Estimates, from a fitted model

Ni$_{3.04}$Al$_{0.88}$Ta$_{0.0784}$Nb$_{0.0016}$ (room temperature) — ML-estimated Young's modulus: 242 gigapascals

YS$_6$ (Pm$\bar{3}$m, #221) (room temperature) — ML-estimated Young's modulus: 18.5 gigapascals

Yb$_3$NbO$_7$ (room temperature) — ML-estimated Young's modulus: 171 gigapascals